Estimated by a model fitted to DFT

| Crystal | Space group | System | Theory | Remark | Result |
|---|---|---|---|---|---|
| α-quartz SiO2 | #154 | interstitial vanadium diffusion, q=+1 | estimated HSE06 hybrid DFT | - | migration barrier 0.69 eV |
| rutile GeO2 | - | chlorine replacing an oxygen atom paired with a Ti_Ge substitution | surrogate HSE06 | - | charge-neutral pair binding energy 0.04 eV |
| 4H-SiC | P63mc | complex of chlorine on the silicon site and phosphorus on the carbon site | ML-estimated HSE06 | shallow levels aren't counted | transition level above valence band (+1/0) 1.95 eV |
| rock-salt MgO | - | La_Mg substitution paired with an extra, interstitial Cl atom | ML-predicted HSE06 | shallow levels aren't counted | energy of the +1/0 transition above the valence band top 3.78 eV |
| beta-Si3N4 | P63/m | interstitial oxygen beside substitutional antimony on the silicon sublattice | ML-HSE06 | - | pair binding energy at total charge -1 2.05 eV |
| silicon | - | substitutional Co on the Si site in the first coordination shell of Bi substituting for Si | ML-HSE06 | - | Fermi-level-dependent binding energy at mid-gap 0.55 eV |
| wurtzite GaN | - | Mn on the Ga sublattice with Y at a site normally held by Ga as its nearest neighbour | surrogate HSE06 | - | binding energy (positive if they attract) (Mn_Ga(+2) + Y_Ga(0) → Mn_Ga–Y_Ga(+2)) 0.22 eV |
| α-Al2O3 | - | complex of the Ca_Al substitutional defect and Li at an interstitial site at nearest-neighbour separation | estimated HSE06 | - | fixed-charge binding energy for Ca_Al(0) + Li_i(+1) → Ca_Al–Li_i(+1) 0.34 eV |